Estimates, from a fitted model

For each compound: ML-estimated ε_0; ML-estimated thermal conductivity κ [W/(cm K)]; ML-estimated melting point [kelvin]; ML-estimated formation enthalpy per atom [eV atom⁻¹]; ML-estimated band gap [eV]
elemental fluorine: 2.82 0.0233 78.0 -0.22 6.13